Rough figures, taken from calculations and perturbed at random

We ran approximate HSE06 on the H_i-Li_Ga complex in β-Ga2O3 [C2/m] and found that its charge-state transition level (+1/0) referenced to the VBM is 1.26 eV. We ran approximate HSE06 on the Ta_Hf-Mg_Hf complex in ordered Hf0.5Zr0.5O2 [Pc] (an ordered alloy) (remark: some electrons of Mg_Hf–Ta_Hf(-5) may be the host's own; Mg_Hf–Ta_Hf(-5) may not be converged) and found that its charge-state transition level (-2/-5) referenced to the VBM is 5.33 eV. We ran approximate HSE06 on the V_O-V_O complex in monoclinic ZrO2 (remark: at or just beyond a band edge in HSE06) and found that its charge-state transition level (-2/-3) referenced to the VBM is 5.5 eV. We ran approximate HSE06 on C on N's site next to O on N's site in BN [F-43m] (remark: at or just beyond a band edge in HSE06) and found that its charge-state transition level (0/-2) referenced to the VBM is 5.75 eV.